Calculated results with some random noise added

ordered Hf$_{0.5}$Zr$_{0.5}$O$_2$ (space group No. 7), carbon on the oxygen site adjacent to gallium on the hafnium site (C$_\text{O}$–Ga$_\text{Hf}$), ordered alloy by approximate HSE06 hybrid DFT => (1+/3−) defect level above the top of the valence band 3.61 eV
monoclinic ZrO$_2$, chlorine on the oxygen site adjacent to silicon on the zirconium site (Cl$_\text{O}$–Si$_\text{Zr}$) by approximate HSE06 hybrid DFT => (1+/1−) defect level above the top of the valence band 4.99 eV
low quartz (SiO$_2$), germanium on the silicon site adjacent to tin on the silicon site (Ge$_\text{Si}$–Sn$_\text{Si}$) by approximate HSE06 hybrid DFT => acceptor ionization energy (0/1−) 6.25 eV
baddeleyite-type HfO$_2$, silicon on the hafnium site adjacent to yttrium on the hafnium site (Si$_\text{Hf}$–Y$_\text{Hf}$) by approximate HSE06 hybrid DFT => acceptor ionization energy (0/1−) 1.09 eV
alpha-Al$_2$O$_3$, chlorine on the oxygen site adjacent to gallium on the aluminum site (Cl$_\text{O}$–Ga$_\text{Al}$) by approximate HSE06 hybrid DFT => (2+/1+) defect level above the top of the valence band -0.32 eV
bixbyite In$_2$O$_3$, molybdenum on the indium site adjacent to an interstitial hydrogen atom (Mo$_\text{In}$–H$_\text{i}$) by approximate HSE06 hybrid DFT => (4+/3+) defect level above the top of the valence band 1.13 eV